At the ML-r2SCAN+D3 level, amorphous As31Si17Ga13S30Se9 (remark: a learned potential made the glass) shows a predicted energy gap excluding band tails of 1.81 eV.
According to ML-HSE06 with spin–orbit coupling, the Zn0.3125Cd0.125Mg0.5625S0.4375Se0.5625–InAlAs (In content 81.25%) heterointerface on InP(001) (remark: this method failed a lab check) has an E_c(In0.8125Al0.1875As) - E_c(Zn0.3125Cd0.125Mg0.5625S0.4375Se0.5625) of -0.66 eV.
At the ML-r2SCAN+rVV10 level, a-Si0.43Al0.31Zr0.26O0.83N0.68 (remark: a learned potential made the glass) shows a formation energy per atom of -2.30 eV atom⁻¹.
At the ML-r2SCAN with HSE06 band edges level, a boron-site vacancy (VB) in Na3BN2 in P21/c (remark: further charges may be stable) shows an acceptor ionization energy (0/-1) of 2.57 eV.